Estimates, from a fitted model

Table. ML-estimated mean atomic volume [Å³ per atom].
Nd2Cr2S9 (neodymium chromium sulfide) = 20.2
Cs3Sc2F9 (cesium scandium fluoride) (#167) = 18.89
K2Hf0.9Zr0.1O3 = 17.62
KTm2Cu3S5 (potassium thulium copper sulfide) = 19.91
CsLaZnS3 = 28.8
RbMg(BH4)3 = 11.02
TiIr2 = 14.78
BiRhO3 (bismuth rhodium oxide) = 12.34
TiCo0.6Al0.4Si (titanium cobalt aluminum silicide) = 13.77
CaAlPd = 20.5
HoRhC2 (holmium rhodium carbide) = 12.87
Ca7Ru4Cl2O15 = 13.68
In2H4Br5S4C6 (#148) = 20.9
intermetallic Ti10Fe5Sn2Ru3 = 14.73
intermetallic Ca3In4Co8 = 17.78
Na3ZnH5 = 12.86